Output of a DFT surrogate for known or invented materials (not calculations)

Q: What does ML-r2SCAN+rVV10 give for GeSn2P [Pm]?
A: The Fermi-level density of states is 0.254 per eV per atom.

Task: estimate the ML-DFT (r2SCAN) result for Sr4GaAl3 [Pmm2].
Answer: Fermi-level density of states 0.79 per eV per atom

Task: estimate the ML-DFT (r2SCAN) result for Ca₂CeGe₃ [Pnnm].
Answer: Fermi-level density of states 0.462 per eV per atom

Q: What does ML-DFT (r2SCAN) give for Ag₂Au₉Ge [P4/mmm]?
A: The Fermi-level density of states is 0.300 per eV per atom.

Task: estimate the ML-DFT (r2SCAN) result for Cu₂GaS₂Te [Cc].
Answer: Fermi-level density of states 0.485 per eV per atom

Task: estimate the ML-DFT (r2SCAN) result for AlCu₂Sc₆ [Immm].
Answer: Fermi-level density of states 0.82 per eV per atom

Task: estimate the ML-DFT (r2SCAN) result for BiMn₂Pd₉ [P4/mmm].
Answer: Fermi-level density of states 0.622 per eV per atom

Q: What does ML-DFT (r2SCAN) give for Al₄Ga₃La₂Sb [P4̄m2]?
A: The Fermi-level density of states is 0.395 per eV per atom.

Task: estimate the ML-DFT (r2SCAN) result for Ag₃Mn₂Pt [C2/m].
Answer: Fermi-level density of states 0.327 per eV per atom

Q: What does ML-DFT (r2SCAN) give for Cs2NaSc6BiP2S4 [P1]?
A: The Fermi-level density of states is 0.374 per eV per atom.

Q: What does ML-DFT (r2SCAN) give for AsSc₃Se₂ [C2/m]?
A: The Fermi-level density of states is 0.491 per eV per atom.

Q: What does ML-DFT (r2SCAN) give for CuGa₆P [R3̄m]?
A: The Fermi-level density of states is 0.279 per eV per atom.